ML estimates for known or invented materials

MgAg on AlN(000-1)
functional: ML-r²SCAN with HSE06 band edges
remark: this method failed a lab check
Schottky barrier to the conduction band: 2.28 eV

Pd3Pb on GaSb(110)
functional: ML-r²SCAN with HSE06 band edges
remark: this method failed a lab check
Schottky barrier to the conduction band: 0.41 eV

Ni<sub>2</sub>Ge/4H-SiC(000-1) interface
functional: ML-r²SCAN with HSE06 band edges
remark: this method failed a lab check
Schottky barrier to the conduction band: 1.18 eV

Ta<sub>5</sub>Si<sub>3</sub>/O-terminated diamond(100) interface
functional: ML-r²SCAN with HSE06 band edges
remark: this method failed a lab check
Schottky barrier to the conduction band: 3.26 eV

PtBi/Ga<sub>2</sub>AsP(001) interface
functional: ML-r²SCAN with HSE06 band edges
remark: this method failed a lab check
Schottky barrier to the conduction band: 1.23 eV

PdIn/Si(110) interface, with interfacial Al
functional: ML-r²SCAN with HSE06 band edges
remark: this method failed a lab check
Schottky barrier to the conduction band: 0.64 eV

ScSe/4H-SiC(0001) interface
functional: ML-r²SCAN with HSE06 band edges
remark: this method failed a lab check
Schottky barrier to the conduction band: 1.30 eV

La<sub>3</sub>In/Si(111) interface, with interfacial W
functional: ML-r²SCAN with HSE06 band edges
remark: this method failed a lab check
Schottky barrier to the conduction band: 0.36 eV

CuAl<sub>2</sub>/diamond(111) interface
functional: ML-r²SCAN with HSE06 band edges
remark: this method failed a lab check
Schottky barrier to the conduction band: 4.44 eV

MoB/GaN(0001) interface
functional: ML-r²SCAN with HSE06 band edges
remark: this method failed a lab check
Schottky barrier to the conduction band: 1.32 eV

LaSe on F-terminated diamond(110)
functional: ML-r²SCAN with HSE06 band edges
remark: this method failed a lab check
Schottky barrier to the conduction band: 0.61 eV

Mo<sub>2</sub>N/AlN(0001) interface
functional: ML-r²SCAN with HSE06 band edges
remark: this method failed a lab check
Schottky barrier to the conduction band: 2.99 eV

AuGa/AlN(10-10) interface
functional: ML-r²SCAN with HSE06 band edges
remark: this method failed a lab check
Schottky barrier to the conduction band: 2.68 eV

TaAl<sub>3</sub>/SiGe(100) interface
functional: ML-r²SCAN with HSE06 band edges
remark: this method failed a lab check
Schottky barrier to the conduction band: 0.55 eV

VSb<sub>2</sub>/InP(100) interface
functional: ML-r²SCAN with HSE06 band edges
remark: this method failed a lab check
Schottky barrier to the conduction band: 0.43 eV

FeB<sub>4</sub>/ZnTe(110) interface
functional: ML-r²SCAN with HSE06 band edges
remark: this method failed a lab check
Schottky barrier to the conduction band: 1.01 eV